Estimates for ideal, clean interfaces

ML-r2SCAN+rVV10 predicts that Pm-3m ThRh3(100) on Cmcm BaZnOS(001) (remark: this method failed a lab check: work of separation) has a work of separation of 1.77 J/m^2.
ML-r2SCAN+rVV10 gives tetragonal Nb<sub>5</sub>Se<sub>4</sub>(100) on top of cubic GaSb(110) (remark: this method failed a lab check: work of separation) a work of separation of 0.41 J/m^2.
ML-r2SCAN+rVV10 predicts that CoAl(110) on Pd-ended PdCoO2(0001) (delafossite structure) (remark: this method has passed no lab check, and failed one on pairs that react) has a work of separation of 5.02 J/m^2.
ML-r2SCAN+rVV10 gives tetragonal BaO<sub>2</sub>(110) on top of orthorhombic ZnSiN<sub>2</sub>(010) a work of separation of 0.81 J/m^2.
ML-r2SCAN+rVV10 gives hexagonal Mg(10-10) on top of tetragonal Sr<sub>2</sub>ZnN<sub>2</sub>(001) (remark: this method failed a lab check: work of separation) a work of separation of 0.91 J/m^2.
ML-r2SCAN+rVV10 predicts that cubic Cs(100) on top of orthorhombic ZrSi(010) has a work of separation of 0.77 J/m^2.
ML-r2SCAN+rVV10 predicts that hexagonal PbI<sub>2</sub>(0001) on top of monoclinic PbTi<sub>3</sub>O<sub>7</sub>(001) has a work of separation of 0.27 J/m^2.
ML-r2SCAN+rVV10 gives trigonal TiTe<sub>2</sub>(0001) on top of tetragonal TiSb<sub>2</sub>(101) a work of separation of 0.63 J/m^2.
ML-r2SCAN+rVV10 predicts that Fd-3m ScNi2(110) on Pm-3m MgPd(100) has a work of separation of 3.57 J/m^2.
ML-r2SCAN+rVV10 predicts that cubic TiTc(110) on top of SiO<sub>2</sub>(100) (P4<sub>1</sub>2<sub>1</sub>2) (remark: this method failed a lab check: work of separation) has a work of separation of 2.6 J/m^2.
ML-r2SCAN+rVV10 gives rhombohedral TlBiTe<sub>2</sub>(01-12) on top of hexagonal PbI<sub>2</sub>(0001) [4H polytype] a work of separation of 0.19 J/m^2.
ML-r2SCAN+rVV10 gives tetragonal TiAl(110) on top of tetragonal Ga<sub>2</sub>Te<sub>5</sub>(101) (remark: this method failed a lab check: work of separation) a work of separation of 1.8 J/m^2.
ML-r2SCAN+rVV10 gives hexagonal Zr<sub>5</sub>Si<sub>3</sub>(10-10) on top of tetragonal AlInP<sub>2</sub>(100) [zincblende (110)] (remark: this method failed a lab check: work of separation) a work of separation of 2.57 J/m^2.
ML-r2SCAN+rVV10 gives cubic Cr(110) on top of cubic Nb<sub>3</sub>Sn(110) a work of separation of 3.96 J/m^2.
ML-r2SCAN+rVV10 predicts that cubic Fe<sub>4</sub>N(100) on top of cubic Au(100) has a work of separation of 3.97 J/m^2.
ML-r2SCAN+rVV10 predicts that Cmcm NiB(110) on P4/mmm BaNb7O9(001) has a work of separation of 1.72 J/m^2.
ML-r2SCAN+rVV10 gives rhombohedral ZnTiO<sub>3</sub>(0001) on top of cubic GaSb(100) a work of separation of 0.88 J/m^2.
ML-r2SCAN+rVV10 gives Au(001) on Ga-ended Ti2GaC(0001) (211 MAX structure) (remark: this method has passed no lab check, and failed one on pairs that react) a work of separation of 2.68 J/m^2.
ML-r2SCAN+rVV10 predicts that orthorhombic ZrGe<sub>2</sub>(010) on top of orthorhombic Ru<sub>2</sub>Si(010) has a work of separation of 3.59 J/m^2.
ML-r2SCAN+rVV10 predicts that hexagonal Ba<sub>4</sub>Ta<sub>2</sub>O<sub>9</sub>(0001) on top of rhombohedral NaScO<sub>2</sub>(0001) has a work of separation of 1.51 J/m^2.
ML-r2SCAN+rVV10 predicts that tetragonal NbRu(110) on top of hexagonal MoSe<sub>2</sub>(0001) (remark: this method failed a lab check: work of separation) has a work of separation of 1.39 J/m^2.
ML-r2SCAN+rVV10 gives cubic Pt(110) on top of orthorhombic YCrO<sub>3</sub>(001) (remark: this method failed a lab check: work of separation) a work of separation of 2.23 J/m^2.
ML-r2SCAN+rVV10 predicts that Fd-3m HfMo2(110) on P21/m ZrS3(001) (remark: this method failed a lab check: work of separation) has a work of separation of 2.96 J/m^2.
ML-r2SCAN+rVV10 gives P4mm BaTiO3(210) on Cmcm SnSe(111) a work of separation of 0.91 J/m^2.